La3Au2 [R-3], Au and La on each other's sites, charge: 0
functional: ML-r2SCAN meta-GGA
energy cost of swapping two nearby atoms: 1.6 eV

orthorhombic ErPdGa [Pnma], Ga–Pd exchange defect, charge: 0
functional: ML-r2SCAN meta-GGA
energy cost of swapping two nearby atoms: 0.8 eV

orthorhombic Mg2Ge2SbAs5 [Cmm2], Mg–Ge exchange defect, charge: 0
functional: ML-r2SCAN meta-GGA
energy cost of swapping two nearby atoms: 0.7 eV

tetragonal TaNbNiPd [P4mm], Pd–Ni exchange defect, charge: 0
functional: ML-r2SCAN meta-GGA
energy cost of swapping two nearby atoms: 0.0 eV

orthorhombic YV2Fe5Co5 [Imm2], Fe–Y exchange defect, charge: 0
functional: ML-r2SCAN meta-GGA
energy cost of swapping two nearby atoms: 2.0 eV

monoclinic Cl2OF2 [C2/m], F–O exchange defect, charge: 0
functional: ML-r2SCAN meta-GGA
energy cost of swapping two nearby atoms: 0.8 eV

tetragonal MnGaCu [P4/nmm], Ga–Cu exchange defect, charge: 0
functional: ML-r2SCAN meta-GGA
energy cost of swapping two nearby atoms: 0.5 eV

monoclinic MnCrPd7S18 [C2/m], Pd–S exchange defect, charge: 0
functional: ML-r2SCAN meta-GGA
energy cost of swapping two nearby atoms: 1.7 eV

rhombohedral Ca3Ga2Si3O12 [R3m], Ca–Ga exchange defect, charge: 0
functional: ML-r2SCAN meta-GGA
energy cost of swapping two nearby atoms: 2.5 eV

rhombohedral CaBa3(CO3)4 [R32], Ca–Ba exchange defect, charge: 0
functional: ML-r2SCAN meta-GGA
energy cost of swapping two nearby atoms: 0.3 eV

cubic AlGa3Sb4 [P-43m], Ga–Al exchange defect, charge: 0
functional: ML-r²SCAN+rVV10
energy cost of swapping two nearby atoms: -0.1 eV

orthorhombic LaPtAl [Pnma], Pt–Al exchange defect, charge: 0
functional: ML-r2SCAN meta-GGA
energy cost of swapping two nearby atoms: 1.4 eV